Q: What does ML-r2SCAN+D3 give for amorphous Sb17Si20Se63 (remark: a learned potential made the glass)?
A: The estimated electronic gap not counting tail states is 1.99 eV.

Task: estimate the ML-r2SCAN meta-GGA result for amorphous Al35Mg25Ta21Si19 oxide (remark: a learned potential made the glass).
Answer: estimated E_g including tail states 4.04 eV

Q: What does ML-HSE06 hybrid DFT give for a-Si25.3La6.4Y3.9O61.2N3.2 (remark: a learned potential made the glass)?
A: The estimated E_g including tail states is 5.22 eV.

Task: estimate the ML-r2SCAN meta-GGA result for a-Si22.3Sc16.8O43.3N17.7 (remark: a learned potential made the glass).
Answer: estimated E_g including tail states 3.22 eV